triclinic AcAs7O19 (P1, triclinic), temperature: 300 / ML-r2SCAN meta-GGA / isotope-pure κph at T = 300 K, averaged over directions (BTE, r2SCAN): 2.85 W/mK
cubic Rb4GdNp3O12 (Im-3m, cubic) / ML-HSE06 hybrid DFT / predicted E_gap: 3.07 eV
TiO2(110) (brookite structure) with a Cu(001) overlayer / ML-r2SCAN+rVV10 with HSE06 band edges / n-type Schottky barrier: 0.39 eV
tetragonal Cs2AgGaBr4Cl2 (I4/mmm, tetragonal) / ML-r2SCAN+rVV10 / predicted E_gap: 0.60 eV
(110) triclinic Cs4Co2W2N7 surface (P-1, triclinic), from the bulk band edges / ML-HSE06 hybrid DFT / IP: 2.53 eV
FeP2(001)/PtNi9N(10-11) (R-3m) / ML-r2SCAN+rVV10 with HSE06 band edges / hole barrier from the film into the substrate: 0.31 eV
orthorhombic In16SbTe7S16 (Cmm2, orthorhombic) / ML-HSEsol / predicted E_gap: 1.35 eV
monoclinic Al4Zn3In2Si3P12 (C2, monoclinic), 300 K / ML-r2SCAN meta-GGA / lattice thermal conductivity κl in the absence of isotopic disorder: 21.3 W/mK
SiMo on amorphous SiO2 / ML-r2SCAN meta-GGA (remark: a learned potential made the glass; this method failed a lab check) / effective gate work function φm,eff: 4.31 eV
cubic Ag3TaS4 (P-43m, cubic) / ML-r2SCAN+rVV10 / modulus of elasticity in shear: 11.0 GPa
Ni(111) covered by BaNiF6(11-20) / ML-r2SCAN+rVV10 (remark: this method failed a lab check) / work of separation W_sep: 1.65 J/m^2
indium magnesium oxide glass (Mg/(In+Mg) = 0.39) / ML-r2SCAN+rVV10 (remark: a learned potential made the glass) / ΔEf: -2.13 eV per atom